Estimates, from a fitted model

ML-estimated optical dielectric constant
cubic Cs2Se (No. 225) = 3.72
Be0.01Zn0.99O = 3.70
Ba2Al2B8O17 = 2.74
Gd0.5Yb0.5F3 = 2.36
LiInCr3.6Nb0.4O8 = 4.59
Y0.4In0.6N = 6.3
cubic Ho1.85Er0.15O3 (No. 199) = 3.55
EuBr3 = 4.34
K0.1Rb0.9F = 1.94
K0.98Na0.02ZnF3 (Pm-3m) = 2.14
NaCl0.2F0.8 = 1.89
Sr0.95Ca0.05O = 3.46
PtF2 = 3.77
Lu2Fe5F21 = 2.29
Ag0.95Au0.05CSN = 4.17
In0.99Ga0.01P = 9.4
monoclinic LiAlH8N4 (No. 14) = 2.53
Hf0.3In0.7S1.9 = 7.3
Ge1.83Ba0.3Nb1.7O6.39 = 5.1
In2WO6 = 4.63
CaSnBi4W2O15 = 5.4
TeCl2 = 5.0
Mn0.98Fe0.02S = 6.3
cubic Dy2Ti1.88Zr0.12O7 (No. 227) = 5.0
Al0.12Ga0.38In0.5P0.9Sb0.1 = 9.5
EuBr2 = 3.29
FeAg0.95Na0.05O2 = 6.4
In4Cl7 = 3.91
Zn0.88Mn0.12Ga2Se4 = 6.6
orthorhombic LuIrO3 (No. 62) = 6.4
Cd0.89Zn0.11O = 5.1
CaAu1.6La0.4O4 = 5.1